## monoclinic Ba(SPbN)F in P2₁/m, #11
ML-r2SCANh results
formation energy: -1.64 eV/atom